Neural-network predictions for known or invented materials (not first-principles results)

Compound & Symmetry & Case & Theory & Remark & Result \\
\hline
P-62m TaN(10-11) on Fddd RuGa2(010) & - & - & ML-r2SCAN+rVV10 with HSE06 band edges & this method failed a lab check & electron barrier 0.7 eV \\
GaNbScC & P6₃mc, no. 186 & - & ML-PBEsol & - & phonon-limited resistivity at 300 K 23 μΩ cm \\
Bi₂LaK₃O₆ & P3̄m1, no. 164 & - & ML-r2SCAN & - & estimated band gap 3.4 eV \\
CuLu₂KO₄(101̄0) surface & P3̄m1, no. 164 & - & ML-r2SCAN+rVV10 & - & ionization energy 3.9 eV \\
NbB₂(112̄0)/ZrS₂(0001) contact & - & - & ML-r2SCAN+rVV10 with HSE06 band edges & this method failed a lab check & electron barrier 0.3 eV \\
C₁₈H₂₀RhP₄O₆ & P1̄, no. 2 & - & ML-r2SCAN+rVV10 & - & shear modulus 6 GPa \\
amorphous (MgO)₀.₅₁₉(Al₂O₃)₀.₁₈₅(HfO₂)₀.₂₄₇(Y₂O₃)₀.₀₄₉ & - & - & ML-r2SCAN+rVV10 & a learned potential made the glass & density 5.0 g/cm³ \\
Am2Ti3O9 & Cm & - & ML-r2SCAN & - & estimated band gap 0.3 eV \\
N-terminated diamond(001)/PdH interface & - & - & ML-r2SCAN & - & interface energy 3.0 J/m² \\
Zn0.5Cd0.5Se/In0.1875Al0.8125As0.25Sb0.75 on InP(001) & - & - & ML-HSE06 + spin-orbit coupling & this method failed a lab check & hole barrier from the first layer into the second -1.3 eV \\
Tl₃CdMg₄(110) surface & P4/mmm, no. 123 & - & ML-r2SCAN & - & surface energy 0.5 J/m² \\
Sn₂NiCo₂Mg₅O₁₂ & C2, no. 5 & - & ML-HSE06 & - & electronic permittivity 3.6 \\
PdRh₅Cu₂B₂ & Amm2, no. 38 & - & ML-r2SCAN & - & estimated band gap 0.0 eV \\
Ag₃RbS₂ & C2/m, no. 12 & - & ML-HSE06+D3 & - & formation energy -0.5 eV per atom \\
potassium hexafluorovanadate(V) & P2/m, no. 10 & - & ML-r2SCAN and HSE06 & - & static dielectric constant 7 \\
amorphous (MgO)₀.₅₇(SiO₂)₀.₄₃ & - & - & ML-r2SCAN+rVV10 & a learned potential made the glass & Young's modulus 103 GPa \\
amorphous Y₀.₈₃Si₀.₁₇O₁.₃₄N₀.₁₇ & - & - & an ML model of a learned potential & - & density 4.7 g/cm³ \\
Th₂CeSr₃P₆ & C2/m, no. 12 & - & ML-r2SCAN+rVV10 & - & estimated band gap 0.8 eV \\
UO2(SeO4) & P21/c & (011) surface & ML-r2SCAN+rVV10 & - & surface energy 0.4 J/m² \\
crystalline HfSn gate electrode on amorphous HfO₂ & - & - & ML-r2SCAN & a learned potential made the glass & unrelaxed work of separation 2.2 J/m² \\
amorphous Fe₄₂Co₂₈Cr₇B₂₃ (at.%) & - & - & ML-r2SCAN & a learned potential made the glass & formation energy 0.0 eV/atom \\
amorphous Sb₂₆Te₃₆Se₂₉S₉ (at.%) & - & - & ML-r2SCAN+D3 & a learned potential made the glass & formation energy -0.1 eV/atom \\
VAgCsSe₂Te & C2/m, no. 12 & - & ML-r2SCAN+rVV10 & - & hole mass 2.1 m_e \\
Ti₈Cs₃O₈C₄ & P3̄m1, no. 164 & - & ML-r2SCAN & - & shear modulus 45 GPa \\
GaGeCN & R3m & Ge on Ga's site & ML-r2SCAN with HSE06 band edges & further charges may be stable & transition level above valence band (0/-1) 3.0 eV \\
Sr₃Mn₅P₂Pb₂O₁₈ & P2/m, no. 10 & - & ML-r2SCAN+U & - & formation energy -2.4 eV per atom \\
MgCr2O7 & P21/c & (001) surface & ML-r2SCAN+U & - & ionization energy 8.5 eV \\
AuAgSr₂ & P2₁/m, no. 11 & - & ML-r2SCAN & - & plasma frequency 4.0 eV \\
CuAu(101) on NaF(110) (rock salt structure) & - & - & ML-r2SCAN+rVV10 with HSE06 band edges & - & electron barrier 3.9 eV \\
Sc₅Si₃(101̄0)/KNdS₂(101̄4) contact & - & - & ML-r2SCAN+rVV10 with HSE06 band edges & this method failed a lab check; 4f levels left out & electron barrier 0.3 eV \\
amorphous As28Ga19Ge15Se38 & - & - & an ML model of a learned potential & - & density 4.7 g/cm³ \\
Al2Ge3N4 & Cmc21 & (110) surface, from the bulk band edges & ML-r2SCAN & - & ionization energy 5.1 eV \\